Formula	Symmetry	System	Functional	Remark	Defect formation energy at the valence band maximum (q = +1) [eV]
CeTe2O6	P21/c	Ce vacancy, in the growth that favours it most	ML-r2SCAN with HSE06 band edges	further charges may be stable	4.52
Ag₂Al₂Te₃Se	C2, no. 5	missing tellurium atom, at the allowed chemical potentials that minimize its formation energy	ML-r2SCAN+rVV10 with HSE06 band edges	further charges may be stable	2.39
TeZrO₄	Cmmm, no. 65	missing tellurium atom, at the allowed chemical potentials that minimize its formation energy	ML-r2SCAN with HSE06 band edges	further charges may be stable	4.42
BeZnO₂	Pmc2₁, no. 26	aluminum-for-beryllium substitution, at the allowed chemical potentials that minimize its formation energy	ML-r2SCAN with HSE06 band edges	further charges may be stable	-2.82
Y₄Se₃S₃	P6₃mc, no. 186	hydrogen in an interstitial position, at the allowed chemical potentials that minimize its formation energy	ML-r2SCAN with HSE06 band edges	further charges may be stable	0.06
AgZnInSe₃	Cm, no. 8	aluminum-for-zinc substitution, at the allowed chemical potentials that minimize its formation energy	ML-r2SCAN+rVV10 with HSE06 band edges	further charges may be stable	-0.26
orthorhombic BaGeO₃	-	antimony-for-germanium substitution, at the allowed chemical potentials that minimize its formation energy	ML-r2SCAN with HSE06 band edges	further charges may be stable	-1.95
KAuSe	Cmcm	Se vacancy, in the growth that favours it most	ML-r2SCAN+rVV10 with HSE06 band edges	further charges may be stable	1.94
HfSc₄Ag₂Sn₂O₁₃	P2₁, no. 4	bromine-for-oxygen substitution, at the allowed chemical potentials that minimize its formation energy	ML-r2SCAN with HSE06 band edges	further charges may be stable	0.75
SrTe	Fm-3m, no. 225	tellurium interstitial, at the allowed chemical potentials that minimize its formation energy	ML-r2SCAN+rVV10 with HSE06 band edges	further charges may be stable	1.87
BiIrS	P213	F on S's site, in the growth that favours it most	ML-r2SCAN with HSE06 band edges	further charges may be stable	1.21
BaNiO₃	P6₃/mmc, no. 194	hydrogen in an interstitial position, at the allowed chemical potentials that minimize its formation energy	ML-r2SCAN with HSE06 band edges	further charges may be stable	-1.34
HgCd7S8	F-43m	In on Cd's site, in the growth that favours it most	ML-r2SCAN+rVV10 with HSE06 band edges	further charges may be stable	-1.30
C₁₂H₂₄N₂O₂	P2₁/c, no. 14	silicon-for-nitrogen substitution, at the allowed chemical potentials that minimize its formation energy	ML-r2SCAN with HSE06 band edges	further charges may be stable	1.00
HfS₂	Fd-3m, no. 227	bromine-for-sulfur substitution, at the allowed chemical potentials that minimize its formation energy	ML-r2SCAN with HSE06 band edges	further charges may be stable	-1.39
Bi2Si3O9	P63/m	Pb on Bi's site, in the growth that favours it most	ML-r2SCAN with HSE06 band edges	further charges may be stable	0.72